# Neural-network predictions for possibly hypothetical materials (not first-principles results)

Calculations on PtGe (P63/mmc) with ML-r2SCAN meta-GGA yield an intrinsic resistivity at 300 K of 14.8 μΩ·cm.
With ML-r2SCAN+rVV10, we obtain for monoclinic Ge3N4 (C2/m) a B_0 of 151 GPa.
Calculations on a-Ge0.12Te0.88 with ML-HSE06 hybrid DFT (remark: a learned potential made the glass) yield a predicted band gap (tail states excluded) of 1.19 eV.
Calculations on a (2 1 1)-oriented tetragonal Ag2Ni2Sn surface (P4/mbm) with ML-r2SCAN meta-GGA yield a WF of 4.47 eV.